# Machine-learning estimates for materials that may not exist (not first-principles results)

Formula, Symmetry, Method, Formation energy [eV atom⁻¹]
GaRhSb8Zn6, P1, ML-r²SCAN+rVV10, -0.1
Cu3Gd2InO8, P4/mmm, ML-r²SCAN+U, -2.0
As6P2Pt3Ru8S, P-3m1, ML-r²SCAN+rVV10, -0.4
BaSe7Tc7TeV7, P-4n2, ML-r²SCAN+rVV10, -0.7
CReSc, P63mc, ML-r²SCAN, -0.5
Bi3CaNb, Amm2, ML-r²SCAN+rVV10, -0.3
Br4Cl3Cs8H, R-3m, ML-r²SCAN+rVV10, -1.9
Ga3Ni4Ta, R-3m, ML-r²SCAN, -0.3